Estimated by a model fitted to DFT

Calculations on P4/mbm KAlF4(001) on top of Pna21 LiB3O5(100) with ML-r2SCAN+rVV10 yield a separation work of 0.35 J/m².

With ML-r2SCAN+rVV10, we obtain for P63/mmc Ta2AlC(0001) on top of P6/mmm TaB2(0001) a separation work of 6.73 J/m².

Calculations on Fm-3m Pd(111) on top of P213 RuGe(110) with ML-r2SCAN+rVV10 (remark: this method failed a lab check: work of separation) yield a separation work of 3.5 J/m².

With ML-r2SCAN+rVV10, we obtain for Pm-3m ScF3(100) on top of Fm-3m KF(100) a separation work of 0.54 J/m².

With ML-r2SCAN+rVV10, we obtain for P213 PdGa(111) on top of Fm-3m Co(110) a separation work of 3.39 J/m².

Calculations on Fm-3m Au(100) on top of P4/mmm CoPt(101) with ML-r2SCAN+rVV10 yield a separation work of 2.89 J/m².

Calculations on P63/mmc Ti2AlC(0001) on Fm-3m PtSn2(110) with ML-r2SCAN+rVV10 yield a separation work of 3.47 J/m².

Calculations on P6/mmm NdGa2(10-12) on top of Pm-3m TiRu(100) with ML-r2SCAN+rVV10 yield a separation work of 3.98 J/m².

Calculations on P4/mmm TiAl(110) on Cmcm DyCl3(021) with ML-r2SCAN+rVV10 (remark: this method failed a lab check: work of separation) yield a separation work of 0.54 J/m².

With ML-r2SCAN+rVV10, we obtain for P6/mmm LaCu2(10-11) on top of Pm-3m ScPt3(110) a separation work of 4.03 J/m².

With ML-r2SCAN+rVV10, we obtain for P63/mmc Zr(0001) on top of R-3m RbSmO2(0001) (remark: this method failed a lab check: work of separation) a separation work of 0.38 J/m².

Calculations on P21/c La2SiO5(010) on top of R3m MoS2(0001) with ML-r2SCAN+rVV10 yield a separation work of 0.36 J/m².

With ML-r2SCAN+rVV10, we obtain for R-3m Sb(0001) on top of Fm-3m CaTe(100) (remark: this method failed a lab check: work of separation) a separation work of 0.28 J/m².

With ML-r2SCAN+rVV10, we obtain for P6/mmm ScB2(0001) on top of P63/mmc CaIn2P2(0001) (remark: this method failed a lab check: work of separation) a separation work of 2.52 J/m².

With ML-r2SCAN+rVV10, we obtain for Pnma CoB(110) on top of P63/mmc Zn(0001) a separation work of 2.91 J/m².

With ML-r2SCAN+rVV10, we obtain for P-3m1 MgO2H2(0001) on top of R-3m RbYS2(11-20) a separation work of 0.5 J/m².